# ML estimates for known or invented materials

ML-r²SCAN+rVV10 with HSE06 band edges run on Zn(10-10)/GeSe monolayer contact (remark: this method failed a lab check) finished: electron barrier height = 0.85 eV
ML-r²SCAN+rVV10 with HSE06 band edges run on ZrSiS/h-BN monolayer contact (remark: this method failed a lab check) finished: electron barrier height = 3.70 eV
ML-r²SCAN+rVV10 with HSE06 band edges run on 1T-TaSe₂/PbI₂ monolayer contact (remark: this method failed a lab check) finished: electron barrier height = 0.73 eV
ML-r²SCAN+rVV10 with HSE06 band edges run on HfN(100)/α-In₂Se₃ monolayer (tetrahedral In down) contact (remark: this method failed a lab check) finished: electron barrier height = 0.02 eV